Neural-network predictions for known or invented materials (not calculations):

When a Mo<sub>3</sub>Pd/a-SiO<sub>2</sub> gate stack is calculated with ML-r²SCAN (remark: a learned potential made the glass), the unrelaxed work of separation is 1.04 J/m².

We ran ML-r2SCAN, quasi-harmonic to first order on W<sub>2</sub>ZnN<sub>4</sub> (Pmn2<sub>1</sub>, no. 31) and found that its mean linear thermal expansion at 300 K by r2SCAN is 4.6 10⁻⁶/K.

When migration of the N vacancy in CNSOF<sub>5</sub> (Pnma, no. 62) (ion charge: 3, path: the easiest) is calculated with ML-r2SCAN on a learned potential's paths, the migration barrier is 0.88 eV.

When Ru<sub>2</sub>MgSb (Fm-3m, no. 225) is calculated with ML-r²SCAN, the phonon-limited resistivity at 300 K is 4.47 μΩ cm.

When In6Ga2O (Fm-3m) is calculated with ML-r²SCAN (remark: without LO-TO splitting), the highest zone-center phonon frequency is 310 cm-1.

We ran ML-r²SCAN on Sn<sub>5</sub>Zn<sub>3</sub>Sr<sub>2</sub> (Ibam, no. 72) and found that its shear modulus is 16.0 GPa.

We ran ML-r2SCAN+D3 on amorphous Si<sub>0.19</sub>As<sub>0.3</sub>Sb<sub>0.11</sub>Se<sub>0.4</sub> (remark: a learned potential made the glass) and found that its formation energy is -0.13 eV/atom.

We ran ML-r²SCAN on the (010) surface of KLa2NbO6 (C2/m) (from the bulk band edges) and found that its ionization energy is 4.72 eV.

When the (100) cubic palladium diselenide surface is calculated with ML-r²SCAN, the adsorption energy of CO by r2SCAN is -0.32 eV.

We ran ML-r2SCAN with HSE06 band edges on a V<sub>Rb</sub> center in Be<sub>2</sub>Li<sub>2</sub>RbCsF<sub>8</sub> (P6<sub>3</sub>, no. 173) (remark: further charges may be stable) and found that its transition level above valence band (0/-1) is 2.55 eV.

We ran ML-r2SCAN with HSE06 band edges on an Al<sub>Mg</sub> center in ZnMg<sub>2</sub>P<sub>2</sub> (P3m1, no. 156) (growth conditions giving the lowest defect formation energy) (remark: further charges may be stable) and found that its formation energy with Fermi level in mid gap is 0.30 eV.

We ran ML-r²SCAN on BiTa<sub>3</sub>Y<sub>4</sub>O<sub>8</sub> (C2/m, no. 12) and found that its estimated band gap is 0.00 eV.

When the GaP<sub>0.0625</sub>As<sub>0.9375</sub>/MgS<sub>0.3125</sub>Se<sub>0.4375</sub>Te<sub>0.25</sub> heterojunction grown on GaSb(001) is calculated with ML-HSE06 + spin-orbit coupling (remark: this method failed a lab check), the hole barrier from the first layer into the second is 1.42 eV.

When PbCs<sub>2</sub>Sb<sub>2</sub>O<sub>6</sub> (P-3m1, no. 164) is calculated with ML-r²SCAN, the hole mass is 1.44 m_e.

We ran ML-r2SCAN+rVV10 on amorphous Si<sub>0.07</sub>Sb<sub>0.13</sub>Se<sub>0.8</sub> (remark: a learned potential made the glass) and found that its density is 4.38 g/cm³.

When Os(0001)/PtSi(011) is calculated with ML-r2SCAN+rVV10 (remark: this method failed a lab check), the work of separation is 3.50 J/m².